Q: What does ML-HSE give for TiTe$_2$ (I4/m)?
A: The predicted electronic band gap is 0.00 eV.

Task: estimate the ML-HSE result for Mg$_6$Pd$_6$Fe$_2$Te (P4mm).
Answer: predicted electronic band gap 0.00 eV

Task: estimate the ML-HSE result for C13H7F6N5 (C2/c).
Answer: predicted electronic band gap 4.06 eV

Q: What does ML-HSE06+D3 give for Ba2Cd2As2Te (R-3m)?
A: The predicted electronic band gap is 1.21 eV.

Task: estimate the ML-HSE result for Sm$_3$RbF$_{10}$ (Fm$\bar{3}$m) (remark: 4f levels left out).
Answer: predicted electronic band gap 9.09 eV

Q: What does ML-HSE give for RbMoF6 (P-1)?
A: The predicted electronic band gap is 2.06 eV.

Q: What does ML-HSE give for V3MoS6 (P6322)?
A: The predicted electronic band gap is 0.62 eV.

Q: What does ML-HSE give for GaSc$_2$HfSr$_2$O$_8$ (P1)?
A: The predicted electronic band gap is 3.48 eV.

Q: What does ML-G0W0 with spin-orbit coupling give for AlGaSb$_2$ (P$\bar{4}$m2)?
A: The predicted electronic band gap is 1.01 eV.

Task: estimate the ML-HSE result for Tl$_4$Si$_2$Te$_5$Se (C2).
Answer: predicted electronic band gap 1.27 eV

Q: What does ML-HSE give for TaPtSr$_2$O$_6$ (P4/mmm)?
A: The predicted electronic band gap is 0.00 eV.

Q: What does ML-HSE give for WZr$_{15}$O$_{32}$ (I$\bar{4}$2m)?
A: The predicted electronic band gap is 2.65 eV.

Q: What does ML-HSE give for SnMn$_3$O$_8$ (P6$_3$mc)?
A: The predicted electronic band gap is 3.18 eV.

Task: estimate the ML-HSE result for Mo$_2$TiC$_2$S$_2$ (P$\bar{3}$m1).
Answer: predicted electronic band gap 0.00 eV

Q: What does ML-HSE give for Mo$_4$TbNa$_5$O$_{16}$ (I4$_1$/a) (remark: 4f levels left out)?
A: The predicted electronic band gap is 5.42 eV.

Task: estimate the ML-HSE result for BeZrAs$_2$ (P3m1).
Answer: predicted electronic band gap 0.03 eV